AgBSe2 in P-1, (-111) surface, from the bulk band edges by ML-HSE06 -> ionization potential (IP) 5.84 eV
P63/mmc LiO(10-10) on Fm-3m LiI(110), fit 2 by ML-r2SCAN+rVV10 with HSE06 band edges -> VBM of the film relative to the substrate 0.62 eV